# Approximate values from a learned model

[ML-r2SCAN] Nb3Ti on amorphous Al2O3 with 2 O/nm² between them (remark: a learned potential made the glass): unrelaxed W_ad = 2.8 J/m^2
[ML-r2SCAN+rVV10 with HSE06 band edges] monolayer ZrNCl on WSi2(110) (remark: this method failed a lab check): Schottky barrier to the conduction band = 0.1 eV
[ML-r2SCAN] Lu₃La₂Ga₃O₁₂ [Ia3̄d]: static relative permittivity = 16
[ML-r2SCAN+rVV10] 2L-BaCl₂(H₂O)₂ (remark: this method failed a lab check): separation energy per unit area = 0.55 J/m^2
[ML-r2SCAN with HSE06's shift] amorphous hafnium silicon strontium oxynitride (Si/(Hf+Si+Sr) = 0.12, Sr/(Hf+Si+Sr) = 0.06, N/(N+O) = 0.5) (remark: a learned potential made the glass; this method failed a lab check): estimated Tauc bandgap E_g = 3.4 eV
[ML-r2SCAN] amorphous Al67Hf33 oxynitride with 39% N (remark: a learned potential made the glass): ε(0) = 14
[ML-r2SCAN] Sr4TiN4 [P-1], neutral N vacancy, N-rich: defect formation energy = 2.9 eV
[ML-r2SCAN with HSE06 band edges] ScP–6H-SiC(0001̄) interface (remark: this method failed a lab check): Schottky barrier to the conduction band = 1.8 eV
[an ML model of the study of adsorption in HSE06+D4 (starting from r2SCAN's structures)] Cu₁₃Ge₂ [P1̄], (113) facet: E_ads of HCOO (HSE06+D4) = -1.4 eV
[ML-PBEsol] CrPd₄Cu₃ [P4/mmm], (102) facet: work function = 4.8 eV
[ML-r2SCAN, quasi-harmonic to first order] Nb₂OsPtSn₂ [P222₁]: r²SCAN orientation-averaged coefficient of linear thermal expansion at 300 K = 6 ×10⁻⁶ K⁻¹
[ML-r2SCAN] Sc₄CoN₃ [P6₃/mmc], neutral vacancy on the N sublattice (V_N), N-rich: defect formation energy = 4.1 eV
[ML-r2SCAN+rVV10] BeGeN₂ [P3m1]: shear modulus = 140 GPa
[ML-r2SCAN] HfZr2NiPt2In3 [Amm2]: bare plasma frequency ω_pl = 2.8 eV
[ML-r2SCAN] Ta2Ti5NbGa11Au [P4/mmm]: resistivity ρ at 300 K = 27 micro-ohm cm
[ML-r2SCAN] Cs3Cu2As4HS7O7 [P21]: electron band mass = 2.2 m_e
[ML-r2SCAN] Nb₈Sn [I4/mmm]: bare plasma frequency ω_pl = 4.1 eV
[ML-r2SCAN+U+rVV10] RbCsCuN₅ [C2/c]: estimated band gap = 0.9 eV
[ML-r2SCAN] ordered Cd₂Ga₀.₅Al₀.₅AsSe₂ [Pm]: shear modulus = 22 GPa
[ML-r2SCAN with HSE06 band edges] HoCuS2 [Pnma], interstitial H, in the growth that favours it most (remark: further charges may be stable): defect formation energy at mid-gap = 1.8 eV
[ML-r2SCAN with HSE06 band edges] Al₂MoO₆ [P4₂/mnm], Y replacing Al (Y_Al) (remark: further charges may be stable): (0/+1) donor level above the valence band = 0.4 eV
[ML-r2SCAN+U+rVV10 and HSE06] CuNiF₄ [Pc]: static relative permittivity = 5.8
[ML-r2SCAN+rVV10] Fm3̄m Cu(111) covered by Fm3̄m Cu(111), coincidence cell 2 (remark: this method failed a lab check): work of separation per unit area = 3.6 J/m^2
[ML-r2SCAN] Pd3VTe4 [P-43m], (211) surface: work function = 4.9 eV
[ML-r2SCAN with HSE06 band edges] Al₆C₃N₂ [R3̄m], H interstitial (Hᵢ), Δμ at the growth limit of lowest defect ΔH_f (remark: further charges may be stable): defect formation energy at mid-gap = 0.9 eV
[ML-r2SCAN+rVV10] Ba₃Co(CN)₃ [P6₃/m]: electron band mass = 0.8 m_e
[ML-r2SCAN] ZrSi–GaN(101̄0) interface: interfacial energy per unit area (γ_int) = 1.0 J/m^2
[ML-r2SCAN+rVV10] C₉H₁₂N₂O₇S [P1̄]: electron band mass = 8 m_e
[ML-r2SCAN with HSE06 band edges] Pd₃Sn–β-Ga₂O₃(001) interface (remark: this method failed a lab check): Schottky barrier to the conduction band = 1.2 eV
[ML-r2SCAN] MnPd₄PtAs [P4/mmm]: estimated band gap = 0.0 eV
[ML-r2SCAN] Ag₂GaS₃ [Cc]: ΔE_f = -0.4 eV/atom
[ML-r2SCAN with hybrid band edges] B₀.₈Hf₀.₂O₁.₃₇N₀.₁₅ in contact with 3C-SiC (remark: a learned potential made the glass; this method failed a lab check): conduction band offset (B₀.₈Hf₀.₂O₁.₃₇N₀.₁₅ minus 3C-SiC) = 3.3 eV